non-crystalline Ge0.55Se0.31Te0.14 by ML-r2SCAN+rVV10 (remark: a learned potential made the glass) → formation energy -0.02 eV atom⁻¹
non-crystalline Si0.71Zr0.18Al0.11O1.95 by ML-r2SCAN+rVV10 (remark: a learned potential made the glass) → formation energy -3.09 eV atom⁻¹